Output of a DFT surrogate:

Pmc21 AlGaN2(100) [wurtzite (11-20)] on I222 Ag2BaSnSe4(001) by ML-r2SCAN+rVV10 (remark: this method failed a lab check) => W_sep 0.8 J/m2
P-62m TaN(11-20) deposited on Fm-3m PbS(100) by ML-r2SCAN+rVV10 (remark: this method failed a lab check) => W_sep 0.6 J/m2
Im-3m Na(100) deposited on Fd-3m MgAl2O4(100) by ML-r2SCAN+rVV10 (remark: this method failed a lab check) => W_sep 1.4 J/m2
F-43m CdS(110) deposited on F-43m InAs(111)A by ML-r2SCAN+rVV10 (remark: this method failed a lab check) => W_sep 0.9 J/m2
Fm-3m SrF2(111) deposited on P-31m PbSb2O6(10-11), fit 2 by ML-r2SCAN+rVV10 (remark: this method failed a lab check) => W_sep 0.7 J/m2
P42/mnm MoO2(101) deposited on R-3 CaPtF6(01-12) by ML-r2SCAN+rVV10 (remark: this method failed a lab check) => W_sep 1.9 J/m2
Fm-3m ZrN(100) deposited on Fm-3m Na2S(110) by ML-r2SCAN+rVV10 (remark: this method failed a lab check) => W_sep 0.7 J/m2
R-3m PdCoO2(01-12) deposited on Cmcm TiSi2(010) by ML-r2SCAN+rVV10 (remark: this method failed a lab check) => W_sep 3.0 J/m2
P-3m1 Nd2O2S(01-11) on Pnnm PtO2(100), fit 2 by ML-r2SCAN+rVV10 (remark: this method failed a lab check) => W_sep 1.6 J/m2
Fm-3m Ni(111) deposited on Pnma ZrGe(010) by ML-r2SCAN+rVV10 (remark: this method failed a lab check) => W_sep 3.4 J/m2
P42/mnm TaO2(100) deposited on Fm-3m NaCl(100), fit 3 by ML-r2SCAN+rVV10 (remark: this method failed a lab check) => W_sep 0.4 J/m2
P-4m2 InGaSb2(100) [zincblende (110)] deposited on P42/mnm SnO2(100) by ML-r2SCAN+rVV10 (remark: this method failed a lab check) => W_sep 0.9 J/m2
R-3c IrF3(01-12) on Fd-3m Ge(100) by ML-r2SCAN+rVV10 (remark: this method failed a lab check) => W_sep 1.9 J/m2
F-43m NiMnSb(100) deposited on P4/mmm BaNb4O6(001) by ML-r2SCAN+rVV10 (remark: this method failed a lab check) => W_sep 2.1 J/m2
I-42m Cu2HgGeS4(001) deposited on F-43m BN(100) by ML-r2SCAN+rVV10 (remark: this method failed a lab check) => W_sep 1.1 J/m2
Im-3 IrP3(110) on Fm-3m CaF2(110), fit 3 by ML-r2SCAN+rVV10 (remark: this method failed a lab check) => W_sep 0.7 J/m2
Im-3m Na(100) deposited on P4132 Mo3Al2C(100) by ML-r2SCAN+rVV10 (remark: this method failed a lab check) => W_sep 1.4 J/m2
R-3c Al2O3(01-12) on Fd-3m Si(100), fit 3 by ML-r2SCAN+rVV10 (remark: this method failed a lab check) => W_sep 1.2 J/m2
P4/mmm CuAu(101) deposited on Im-3m W(110), fit 3 by ML-r2SCAN+rVV10 (remark: this method failed a lab check) => W_sep 3.9 J/m2
Fm-3m LiBr(100) deposited on Pm-3m YAg(100) by ML-r2SCAN+rVV10 (remark: this method failed a lab check) => W_sep 0.8 J/m2
I41/a CaWO4(001) deposited on R-3m Sb(0001) by ML-r2SCAN+rVV10 (remark: this method failed a lab check) => W_sep 0.3 J/m2
P-3m1 PdTe2(0001) deposited on Fm-3m KH(100) by ML-r2SCAN+rVV10 (remark: this method failed a lab check) => W_sep 0.3 J/m2
P63/mmc InSe(0001) deposited on Cmc21 Si2N2O(110), fit 4 by ML-r2SCAN+rVV10 (remark: this method failed a lab check) => W_sep 0.4 J/m2
P6/mmm YGa2(0001) deposited on P4/nmm CaHCl(001) by ML-r2SCAN+rVV10 (remark: this method failed a lab check) => W_sep 0.7 J/m2
P21/m HfTe3(001) deposited on Pm-3m BaMoO3(100) by ML-r2SCAN+rVV10 (remark: this method failed a lab check) => W_sep 1.0 J/m2
P-4m2 AlInP2(100) [zincblende (110)] on Pm-3m Po(100) by ML-r2SCAN+rVV10 (remark: this method failed a lab check) => W_sep 0.7 J/m2
Fm-3m CaS(100) deposited on Fm-3m Cu(100), fit 3 by ML-r2SCAN+rVV10 (remark: this method failed a lab check) => W_sep 1.1 J/m2
I4/mmm WSi2(110) deposited on I-42d CuPN2(101) by ML-r2SCAN+rVV10 (remark: this method failed a lab check) => W_sep 2.6 J/m2
R-3m Y2C(10-14) deposited on R32 Ni3Se2(10-11) by ML-r2SCAN+rVV10 (remark: this method failed a lab check) => W_sep 2.3 J/m2
R-3m SrCN2(01-12) on P-3m1 Ag2BaS2(0001) by ML-r2SCAN+rVV10 (remark: this method failed a lab check) => W_sep 0.7 J/m2
P-1 HfZrO4(110) [baddeleyite (110)] deposited on P42/mnm SnO2(110) by ML-r2SCAN+rVV10 (remark: this method failed a lab check) => W_sep 1.7 J/m2
Pnma YScO3(110) deposited on Pnma SrCO3(101) by ML-r2SCAN+rVV10 (remark: this method failed a lab check) => W_sep 1.2 J/m2